Properties predicted by machine learning for possibly hypothetical materials (not first-principles results):

CeHfAlZn<sub>11</sub>Fe<sub>4</sub> (11-1) surface (space group #14)
functional: ML-r2SCAN meta-GGA
E<sub>vac</sub> − E<sub>F</sub>: 4.04 eV

ZrTi<sub>2</sub> (space group #191)
functional: ML-r2SCAN meta-GGA
modulus of rigidity (G): 57 GPa

VFeB (114) surface (space group #98)
functional: ML-BEEF-vdW, on RPBE's structures
BEEF-vdW hydrogen adsorption energy E<sub>ads</sub>: -0.79 eV

Si<sub>14</sub>H<sub>21</sub>Ru<sub>7</sub>N<sub>3</sub>F<sub>6</sub> (space group #2)
functional: ML-r²SCAN+rVV10
hole effective mass m<sub>p</sub>*: 5.0 m₀

NbGa on amorphous Al2O3
functional: ML-r2SCAN meta-GGA
remark: a learned potential made the glass
work per unit area to separate the interface without relaxation: 0.96 J/m2

orthorhombic YScO<sub>3</sub>(100)/trigonal CaMg<sub>2</sub>Sb<sub>2</sub>(0001) stack
functional: ML-r²SCAN+rVV10
remark: this method failed a lab check
interface separation energy: 1.09 J/m2

amorphous Si55La23Al22 oxide
functional: an ML model of a learned potential
mass density: 3.37 g/cc

lanthanum pentaphosphate (001) surface (space group #53), from the bulk band edges
functional: ML-r2SCAN meta-GGA
VBM depth below vacuum: 9.06 eV